Output of a DFT surrogate for possibly hypothetical materials (not calculations):

Compound	Space group	Functional	Intraband plasma frequency [eV]
Pd4TaPt5	P4/mmm	ML-r²SCAN	5.04
CaLaSc2	P4/mmm, no. 123	ML-r²SCAN	2.45
SrOsIn4	F-43m, no. 216	ML-r²SCAN	2.64
CrPt9Ir2	P4/mmm, no. 123	ML-r²SCAN	4.98